{"compound": "RbPH2", "space_group": "P2/c", "method": "ML-GW (G0W0@r2SCAN)", "estimated E_gap [eV]": 4.1}
{"compound": "Cd₃Mg₆Ra₃Br₁₆Cl₈", "space_group": "I4/mmm", "method": "ML-HSE06", "estimated E_gap [eV]": 3.9}
{"compound": "neodymium(III) selenide", "space_group": "C2/m", "method": "ML-QSGW", "remark": "4f levels left out", "estimated E_gap [eV]": 2.7}
{"compound": "Sn₂BaS₃", "space_group": "P2₁/m", "method": "ML-GW (G0W0@r2SCAN)", "estimated E_gap [eV]": 2.3}
{"compound": "NpKSbO₆", "space_group": "C2", "method": "ML-HSE06", "estimated E_gap [eV]": 3.6}
{"compound": "Ra₃Ru", "space_group": "P2/m", "method": "ML-HSE06", "estimated E_gap [eV]": 0.0}
{"compound": "NbTaAl₂Sr₂Ba₂O₁₂", "space_group": "Pmmm", "method": "ML-HSE06", "estimated E_gap [eV]": 4.2}
{"compound": "Cu7Ni4S9", "space_group": "Imm2", "method": "ML-HSE06", "estimated E_gap [eV]": 0.0}
{"compound": "Tl₂NaF₇", "space_group": "R3̄m", "method": "ML-HSE06", "estimated E_gap [eV]": 3.8}
{"compound": "CaTi4Co10S7O40", "space_group": "Pmm2", "method": "ML-HSE06", "estimated E_gap [eV]": 3.2}
{"compound": "RuSiSe", "space_group": "P2₁/c", "method": "ML-HSEsol", "estimated E_gap [eV]": 1.0}
{"compound": "ZnSnP", "space_group": "C2/m", "method": "ML-HSE06", "estimated E_gap [eV]": 0.0}
{"compound": "Ga₇BiLi₁₆B₈S₃₂", "space_group": "I4̄", "method": "ML-HSE06", "estimated E_gap [eV]": 2.8}
{"compound": "TiNbTe₃", "space_group": "P2₁/m", "method": "ML-HSE06", "estimated E_gap [eV]": 0.0}
{"compound": "SnCa₃Se₃S", "space_group": "R3m", "method": "ML-DD-RSH-CAM with spin-orbit coupling", "estimated E_gap [eV]": 1.1}
{"compound": "Tl(OH)2F", "space_group": "P21", "method": "ML-HSE06+D3", "estimated E_gap [eV]": 2.6}
{"compound": "VTi₂CrN₄", "space_group": "I4̄m2", "method": "ML-HSE06", "estimated E_gap [eV]": 0.0}
{"compound": "GeNbO₃F", "space_group": "Pna2₁", "method": "ML-HSE06", "estimated E_gap [eV]": 3.4}
{"compound": "NaZn₃Ti₄O₁₂", "space_group": "R32", "method": "ML-HSE06", "estimated E_gap [eV]": 0.0}
{"compound": "NbLuRa₂O₆", "space_group": "Fm3̄m", "method": "ML-HSE06", "estimated E_gap [eV]": 4.5}
{"compound": "NdB2O4F", "space_group": "P32", "method": "ML-GW (G0W0@r2SCAN)", "remark": "4f levels left out", "estimated E_gap [eV]": 9.4}
{"compound": "Mg₄TeSe₂S", "space_group": "Pmm2", "method": "ML-HSE06", "estimated E_gap [eV]": 2.9}
{"compound": "CeLaO₂I₂", "space_group": "P4mm", "method": "ML-evGW0", "estimated E_gap [eV]": 3.3}
{"compound": "weberite-type NbNd₃O₇", "space_group": "Cmcm", "method": "ML-HSE06", "remark": "4f levels left out", "estimated E_gap [eV]": 4.3}
{"compound": "SnCs₂F₄", "space_group": "Pnma", "method": "ML-HSE06", "estimated E_gap [eV]": 4.7}
{"compound": "C₈H₁₄INO₂Si", "space_group": "P2₁", "method": "ML-HSE06", "estimated E_gap [eV]": 4.6}
{"compound": "Na8CuIn6TiS16", "space_group": "P2/m", "method": "ML-GW (G0W0@r2SCAN)", "estimated E_gap [eV]": 1.1}
{"compound": "Rb2TiBeAl2S7", "space_group": "P-1", "method": "ML-HSE06", "estimated E_gap [eV]": 2.5}
{"compound": "Ga₄Te₅S", "space_group": "P2₁2₁2", "method": "ML-HSE06", "estimated E_gap [eV]": 1.5}
{"compound": "langasite-type BNGS", "method": "ML-DD-RSH-CAM with spin-orbit coupling", "estimated E_gap [eV]": 7.1}
{"compound": "Sn₈Cu₄Sc₈Te₃S", "space_group": "R3m", "method": "ML-HSE06", "estimated E_gap [eV]": 0.0}
{"compound": "AgPuI4Cl2", "space_group": "C2", "method": "ML-HSE06", "estimated E_gap [eV]": 0.5}